Learned estimates of DFT results (not first-principles results).

FeO(OH) bilayer / ML-r²SCAN+rVV10 (remark: this method failed a lab check) / work of separation 0.912 J/m²
CrI₃ bilayer / ML-r²SCAN+rVV10 (remark: this method failed a lab check) / work of separation 0.212 J/m²
Cd₃Se₂O₆Cl₂ bilayer / ML-r²SCAN+rVV10 (remark: this method failed a lab check) / work of separation 0.326 J/m²
GeI₄O₁₂ bilayer / ML-r²SCAN+rVV10 (remark: this method failed a lab check) / work of separation 0.692 J/m²
bilayer Pb2As2P5 / ML-r²SCAN+rVV10 (remark: this method failed a lab check) / work of separation 0.346 J/m²
bilayer SbNbO4 / ML-r²SCAN+rVV10 (remark: this method failed a lab check) / work of separation 0.457 J/m²
CoF(OH) bilayer / ML-r²SCAN+rVV10 (remark: this method failed a lab check) / work of separation 0.666 J/m²
Ta₃IrSe₈ bilayer / ML-r²SCAN+rVV10 (remark: this method failed a lab check) / work of separation 0.342 J/m²
NbO₂I bilayer / ML-r²SCAN+rVV10 (remark: this method failed a lab check) / work of separation 0.267 J/m²
CuTe₂Cl bilayer / ML-r²SCAN+rVV10 (remark: this method failed a lab check) / work of separation 0.329 J/m²
GePS₃ bilayer / ML-r²SCAN+rVV10 (remark: this method failed a lab check) / work of separation 0.248 J/m²
TaSbS bilayer / ML-r²SCAN+rVV10 (remark: this method failed a lab check) / work of separation 0.399 J/m²
PdCl₂ bilayer / ML-r²SCAN+rVV10 (remark: this method failed a lab check) / work of separation 0.258 J/m²
HgSbSe₃ bilayer / ML-r²SCAN+rVV10 (remark: this method failed a lab check) / work of separation 0.366 J/m²
TaNi₂Te₃ bilayer / ML-r²SCAN+rVV10 (remark: this method failed a lab check) / work of separation 0.354 J/m²
CaHCl bilayer / ML-r²SCAN+rVV10 (remark: this method failed a lab check) / work of separation 0.363 J/m²
bilayer LiAuI4 / ML-r²SCAN+rVV10 (remark: this method failed a lab check) / work of separation 0.247 J/m²
bilayer VO2 / ML-r²SCAN+rVV10 (remark: this method failed a lab check) / work of separation 0.476 J/m²
LiNH₃Cl bilayer / ML-r²SCAN+rVV10 (remark: this method failed a lab check) / work of separation 0.358 J/m²
bilayer NiO / ML-r²SCAN+rVV10 (remark: this method failed a lab check) / work of separation 0.503 J/m²
bilayer SbTe2 / ML-r²SCAN+rVV10 (remark: this method failed a lab check) / work of separation 0.362 J/m²
LuOBr bilayer / ML-r²SCAN+rVV10 (remark: this method failed a lab check) / work of separation 0.272 J/m²
bilayer WCu2P4 / ML-r²SCAN+rVV10 (remark: this method failed a lab check) / work of separation 0.417 J/m²
bilayer CrTe3 / ML-r²SCAN+rVV10 (remark: this method failed a lab check) / work of separation 0.417 J/m²
bilayer LaOI / ML-r²SCAN+rVV10 (remark: this method failed a lab check) / work of separation 0.257 J/m²
SbCl₃ bilayer / ML-r²SCAN+rVV10 (remark: this method failed a lab check) / work of separation 0.200 J/m²
ReSeS bilayer / ML-r²SCAN+rVV10 (remark: this method failed a lab check) / work of separation 0.333 J/m²
CoC₂N₂S₂ bilayer / ML-r²SCAN+rVV10 (remark: this method failed a lab check) / work of separation 0.219 J/m²
ScHCl bilayer / ML-r²SCAN+rVV10 (remark: this method failed a lab check) / work of separation 0.232 J/m²
Ta₂NiSe₆ bilayer / ML-r²SCAN+rVV10 (remark: this method failed a lab check) / work of separation 0.336 J/m²
CuC₂S₂O₆F₆ bilayer / ML-r²SCAN+rVV10 (remark: this method failed a lab check) / work of separation 0.162 J/m²
FeTe bilayer / ML-r²SCAN+rVV10 (remark: this method failed a lab check) / work of separation 0.324 J/m²